Rough figures, taken from calculations and perturbed at random

beta-Ga2O3 [C2/m], Ti replacing a Ga atom beside N replacing an O atom by approximate HSE06 -> energy lowering upon pairing, N_O(-1) + Ti_Ga(+1) → N_O–Ti_Ga(0) 0.35 eV
α-Al2O3, nearest-neighbor pair of Zr in place of one Al atom and a Ti atom occupying an Al site by approximate HSE06 -> +2/+1 thermodynamic level (from VBM) 3.03 eV
monoclinic HfO2, Sr substituting for Hf as a nearest neighbour of a single Sr atom replacing Hf by approximate HSE06 (remark: the host may rearrange around Sr_Hf–Sr_Hf(0); the host may rearrange around Sr_Hf(0)) -> neutral complex dissociation energy 1.07 eV
w-AlN, first-neighbour pair formed by O substituting for N and one C atom in place of a host N atom by approximate HSE06 -> transition level above valence band (+2/+1) -0.01 eV